Mn9RuSn2 [C2/m] / ML-DFT (r2SCAN) / ħω_p 2.5 eV
Zr$_3$VFe$_4$ [P4/mmm, No. 123] / ML-DFT (r2SCAN) / ħω_p 4.0 eV
Sn$_5$Pt$_4$ [I4/mmm, No. 139] / ML-r²SCAN, from the Fermi surface / directionally averaged Drude plasma energy 4.8 eV
Pd$_3$Zn$_2$Al$_2$ [R-3m, No. 166] / ML-DFT (r2SCAN) / ħω_p 6.5 eV